Machine-learning estimates, not calculations

R-3m PtCoO2(0001) on P4/nmm Ta2Se(001) by surrogate r2SCAN+rVV10 -> work of separation 2.6 J/m^2
Ga(010) deposited on KMgF3(110) by surrogate r2SCAN+rVV10 (remark: this method failed a lab check: a work of adhesion's change between two substrates) -> work of separation 0.3 J/m^2
RuAl(100)/Gd2BiO2(103) interface by surrogate r2SCAN+rVV10 -> work of separation 2.8 J/m^2
I4/mcm Zr2Si(001) on Fm-3m PrH2(111) by surrogate r2SCAN+rVV10 -> work of separation 2.1 J/m^2
Ti3B4(001)/VTc(110) interface by surrogate r2SCAN+rVV10 -> work of separation 4.1 J/m^2
Er(10-10)/Zr2Si(211) interface by surrogate r2SCAN+rVV10 -> work of separation 2.7 J/m^2
CuMnAs(001)/Ho(10-10) interface by surrogate r2SCAN+rVV10 -> work of separation 3.1 J/m^2
Co2B(101)/SrMg2Sb2(0001) interface by surrogate r2SCAN+rVV10 (remark: this method failed a lab check: work of separation) -> work of separation 1.6 J/m^2
Pm-3m Ti3AlC(111) on P3112 V6C5(0001) by surrogate r2SCAN+rVV10 -> work of separation 6 J/m^2
TaAs2(10-1)/SrSn(010) interface by surrogate r2SCAN+rVV10 -> work of separation 1.1 J/m^2
NiAl(110) deposited on Sn-terminated CaSnO3(010) by surrogate r2SCAN+rVV10 (remark: this method failed a lab check: a work of adhesion's change between two substrates) -> work of separation 2.2 J/m^2
hexagonal CdS(11-20)/Na2Se(110) interface by surrogate r2SCAN+rVV10 -> work of separation 0.5 J/m^2
Sc5Si3(0001)/Sc5Ge3(0001) interface by surrogate r2SCAN+rVV10 -> work of separation 3.2 J/m^2
CsH(100)/BaAgP(10-10) interface by surrogate r2SCAN+rVV10 -> work of separation 0.7 J/m^2
TaP(101)/MgO(100) interface by surrogate r2SCAN+rVV10 (remark: this method failed a lab check: work of separation) -> work of separation 0.6 J/m^2
CoSn2(110)/Cu(111) interface by surrogate r2SCAN+rVV10 -> work of separation 2.1 J/m^2
TlBiTe2(0001)/RbDyS2(0001) interface by surrogate r2SCAN+rVV10 -> work of separation 0.5 J/m^2
Ag(111) deposited on Ta-terminated Ta2N(0001) by surrogate r2SCAN+rVV10 (remark: this method has passed no lab check, and failed one on pairs that react) -> work of separation 3.2 J/m^2
LuNiSb(100)/Ca2AsI(10-14) interface by surrogate r2SCAN+rVV10 -> work of separation 1.5 J/m^2
NdSb(100)/Zr9S2(001) interface by surrogate r2SCAN+rVV10 -> work of separation 1.9 J/m^2
Mo(110)/ZrSiO4(110) interface by surrogate r2SCAN+rVV10 (remark: this method failed a lab check: work of separation) -> work of separation 1.7 J/m^2
Fm-3m ErSb(100) on I4/m Zr5Te4(110) by surrogate r2SCAN+rVV10 -> work of separation 0.8 J/m^2
TiSi2(021) [Cmcm]/PdCu3(110) interface by surrogate r2SCAN+rVV10 -> work of separation 3.5 J/m^2
HfRu(100)/Hf5Si3(10-10) interface by surrogate r2SCAN+rVV10 -> work of separation 5.2 J/m^2